Estimates from a network trained on simulations (not simulated directly)

Al1 Mg1 Pd2 [Fm-3m] / ML-r2SCAN / resistivity ρ at 300 K: 6.2 micro-ohm cm
Pd5 Si4 [Pnma] / ML-PBEsol / resistivity ρ at 300 K: 26.4 micro-ohm cm
CoPdP [Pnma] / ML-r2SCAN / resistivity ρ at 300 K: 36.0 micro-ohm cm
Pa1 Si1 U1 [P-3m1] / ML-r2SCAN / resistivity ρ at 300 K: 55 micro-ohm cm
As4 Mg1 Nb1 Ni8 P2 [Pc] / ML-PBEsol / resistivity ρ at 300 K: 71 micro-ohm cm
Ba5 I4 Tl1 [I4/m] / ML-r2SCAN / resistivity ρ at 300 K: 83 micro-ohm cm
YHf2Sn [Cmcm] / ML-r2SCAN / resistivity ρ at 300 K: 67 micro-ohm cm
Ac1 Mg1 Si1 [I4/mmm] / ML-r2SCAN / resistivity ρ at 300 K: 64 micro-ohm cm
Bi1 Tb1 Zn1 [P-62m] / ML-r2SCAN / resistivity ρ at 300 K: 76 micro-ohm cm
La2 Pt6 Sr1 [P4/mmm] / ML-r2SCAN / resistivity ρ at 300 K: 16.9 micro-ohm cm
Ca2 Ge3 Os4 Si1 [I-4m2] / ML-r2SCAN / resistivity ρ at 300 K: 47 micro-ohm cm
Ba1 La1 Tl1 Zn1 [F-43m] / ML-PBEsol / resistivity ρ at 300 K: 79 micro-ohm cm